Machine-learning estimates, not calculations

With ML-estimated r²SCAN+rVV10, we obtain for Ta2C(01−11) covered by Cu3Au(111) (remark: this method has passed no lab check, and failed one on pairs that react) a work of separation of 3.13 J m-2.
Calculations on a ZrSi2(001)/As2SO6(001) junction with ML-estimated r²SCAN+rVV10 (remark: this method failed a lab check: work of separation) yield a work of separation of 1.01 J m-2.
With ML-estimated r²SCAN+rVV10, we obtain for a Pt2Ge3(100)/Y2Ge2O7(100) junction (remark: this method failed a lab check: work of separation) a work of separation of 1.19 J m-2.
With ML-estimated r²SCAN+rVV10, we obtain for a Pd2B(010)/Ta2C(01-11) junction a work of separation of 3.16 J m-2.
Calculations on a Nb3Te(100)/Si(100) junction with ML-estimated r²SCAN+rVV10 (remark: this method failed a lab check: work of separation) yield a work of separation of 3.39 J m-2.
Calculations on a PtS(101)/cubic GaN(110) junction with ML-estimated r²SCAN+rVV10 yield a work of separation of 1 J m-2.
Calculations on a MoN(10-10)/Zr3Te(110) junction with ML-estimated r²SCAN+rVV10 yield a work of separation of 4.55 J m-2.
Calculations on a Hf(10-10)/TaO2(100) junction with ML-estimated r²SCAN+rVV10 yield a work of separation of 3.64 J m-2.
Calculations on a K2Te(110)/LaFeO3(100) junction with ML-estimated r²SCAN+rVV10 yield a work of separation of 0.87 J m-2.
Calculations on C2/m Pt3Si(110) on P-3m1 Ag2F(01-11) with ML-estimated r²SCAN+rVV10 yield a work of separation of 1.97 J m-2.
Calculations on a NdZn(100)/Na(111) junction with ML-estimated r²SCAN+rVV10 yield a work of separation of 0.99 J m-2.
With ML-estimated r²SCAN+rVV10, we obtain for a CoSi2(111)/Ag(111) junction a work of separation of 2.27 J m-2.
With ML-estimated r²SCAN+rVV10, we obtain for a fcc Co(100)/ZrB12(100) junction a work of separation of 4.5 J m-2.
Calculations on I4/mmm In(001) on I4/mmm Hf3Te2(001) with ML-estimated r²SCAN+rVV10 yield a work of separation of 0.45 J m-2.
Calculations on a tetragonal GeO2(100)/RbF(100) junction with ML-estimated r²SCAN+rVV10 yield a work of separation of 0.22 J m-2.
With ML-estimated r²SCAN+rVV10, we obtain for Cr(110) on InTaO4(−111) (wolframite structure) (remark: this method failed a lab check: a work of adhesion's change between two substrates) a work of separation of 2.37 J m-2.
Calculations on Pnma Sr2Si(001) on P63mc BeO(10-10) with ML-estimated r²SCAN+rVV10 yield a work of separation of 0.91 J m-2.
Calculations on a KPrO2(10-14)/Mg3Nb6O11(11-20) junction with ML-estimated r²SCAN+rVV10 yield a work of separation of 1.17 J m-2.
With ML-estimated r²SCAN+rVV10, we obtain for an YPt2(111)/GaS(0001) junction (remark: this method failed a lab check: work of separation) a work of separation of 1.05 J m-2.
With ML-estimated r²SCAN+rVV10, we obtain for a Sr2Nb5O9(001)/BaS(100) junction (remark: this method failed a lab check: work of separation) a work of separation of 0.65 J m-2.
Calculations on a V(110)/Ti2N(110) junction with ML-estimated r²SCAN+rVV10 yield a work of separation of 3.9 J m-2.
Calculations on a TlCl(110)/ZnO(11-20) junction with ML-estimated r²SCAN+rVV10 yield a work of separation of 0.62 J m-2.
With ML-estimated r²SCAN+rVV10, we obtain for a hexagonal C(0001)/MoGe2(101) junction a work of separation of 0.61 J m-2.
With ML-estimated r²SCAN+rVV10, we obtain for an YbPd(111)/RuAl2(001) junction (remark: this method failed a lab check: work of separation) a work of separation of 3.13 J m-2.
Calculations on a NdZn(110)/Sr2B2O5(101) junction with ML-estimated r²SCAN+rVV10 (remark: this method failed a lab check: work of separation) yield a work of separation of 1.08 J m-2.
Calculations on a NiMnSb(110)/cubic CdSe(110) junction with ML-estimated r²SCAN+rVV10 (remark: this method failed a lab check: work of separation) yield a work of separation of 1.35 J m-2.
Calculations on P4/nmm LaOF(100) on Pnma SrIn2O4(001) with ML-estimated r²SCAN+rVV10 yield a work of separation of 1.08 J m-2.
Calculations on Fm-3m Cu(110) on Fd-3m Lu2Ti2O7(110) with ML-estimated r²SCAN+rVV10 (remark: this method failed a lab check: work of separation) yield a work of separation of 1.14 J m-2.
With ML-estimated r²SCAN+rVV10, we obtain for a PdCoO2(0001)/GdAlO3(110) junction (remark: this method failed a lab check: work of separation) a work of separation of 2.28 J m-2.
With ML-estimated r²SCAN+rVV10, we obtain for an YTaO4(001)/LiO(11-20) junction a work of separation of 1.45 J m-2.
With ML-estimated r²SCAN+rVV10, we obtain for BaF2(110) covered by Hf(0001) (remark: this method failed a lab check: a work of adhesion's change between two substrates) a work of separation of 0.82 J m-2.
With ML-estimated r²SCAN+rVV10, we obtain for a MgPd(110)/Mo(100) junction a work of separation of 3.11 J m-2.